1. B5FeInMn5 [P3, no. 143]: ML-r2SCAN shear modulus 113 GPa
2. BaCa2Ga [Cmcm]: ML-r2SCAN shear modulus 12.3 GPa